# Machine-learning estimates for known or invented materials (not simulated directly)

Crystal & Symmetry & Case & Functional & Remark & Result \\
\hline
K2Mo3S4 & R-3 & - & ML-r2SCAN+rVV10 & - & bulk modulus B0 42.0 GPa \\
F-43m GaN(110)/Fm-3m BaTe(100) interface & - & - & ML-r2SCAN+rVV10 & this method failed a lab check & W_sep 0.74 J m⁻² \\
Hf8NiTe6 & Pmmn & one nickel and one tellurium atom with their lattice sites swapped, charge: 0 & ML-r2SCAN+rVV10 & - & swap energy ΔE_swap for two nearby atoms 2.62 eV \\
C16H16N2 & Cc & - & ML-r2SCAN+rVV10 & - & formation energy per atom 0.00 eV per atom \\
VAl4As3 & P4/mmm & - & ML-r2SCAN meta-GGA & - & formation energy per atom -0.27 eV per atom \\
CuInSe4Sn & I-4 & H in an interstitial position & an ML model of the study of a defect (r2SCAN, against HSE06's band edges) & further charges may be stable & defect formation energy (DFE) with EF at the center of the band gap, under defect-favoring growth conditions 1.22 eV \\
Au5Ni2 & P6_3/mmc & - & ML-r2SCAN meta-GGA & - & ħω_p 4.77 eV \\
AlGe3N5 & Cm & - & ML-r2SCAN meta-GGA & - & CBM effective mass 0.29 m_0 \\
DySbTe3 & R-3m & (0001) facet & ML-r2SCAN+rVV10 & 4f levels left out & VBM depth below vacuum 5.54 eV \\
CaBAsO5 & P21/c & Ca vacancy, in the growth that favours it most & ML-r2SCAN with HSE06 band edges & further charges may be stable & formation energy (EF = Eg/2) 2.08 eV \\
N2Ti & P6_3/mmc & - & ML-r2SCAN meta-GGA & - & predicted band gap Eg 0.00 eV \\
ErBi on top of Si(110) & - & - & ML-r2SCAN with HSE06 band edges & this method failed a lab check; 4f levels left out & ΦBn 0.54 eV \\